Q: What does ML-r²SCAN give for BaGaAsO [P63mc]?
A: The E_form is -1.73 eV atom⁻¹.

Q: What does ML-r2SCAN+rVV10 give for Br4KTl3 [Cmmm]?
A: The E_form is -1.18 eV atom⁻¹.

Q: What does ML-r2SCAN+rVV10 give for Ba3LiMnMo3O16 [P-4]?
A: The E_form is -2.47 eV atom⁻¹.

Q: What does ML-r2SCAN+U give for HgLiO4V [P-1]?
A: The E_form is -1.89 eV atom⁻¹.

Task: estimate the ML-r²SCAN result for Nb5Sn4W2Y4Zn4 [P2/m].
Answer: E_form -0.31 eV atom⁻¹

Task: estimate the ML-r²SCAN result for SrPdCuZn2 [Imm2].
Answer: E_form -0.34 eV atom⁻¹

Q: What does ML-r²SCAN give for Ca6Al2Bi [Immm]?
A: The E_form is -0.38 eV atom⁻¹.

Task: estimate the ML-r²SCAN result for Au5Ca3Ge5Li4Pt2Zn6 [Pm].
Answer: E_form -0.54 eV atom⁻¹

Task: estimate the ML-r²SCAN result for HfPd2Zn [Fm-3m].
Answer: E_form -0.69 eV atom⁻¹

Q: What does ML-r²SCAN give for Lu6N20Zr13 [I4/m]?
A: The E_form is -1.96 eV atom⁻¹.

Task: estimate the ML-r²SCAN result for Ac2Ca4O9 [R-3c].
Answer: E_form -2.91 eV atom⁻¹

Task: estimate the ML-r²SCAN result for FI2N3Sr6 [P-3m1].
Answer: E_form -1.57 eV atom⁻¹